Estimates for ideal, clean interfaces

With surrogate r2SCAN+rVV10, we obtain for the hexagonal Pt2Ge(10-10)/cubic RhSi(110) interface a work of separation of 3.07 J/m².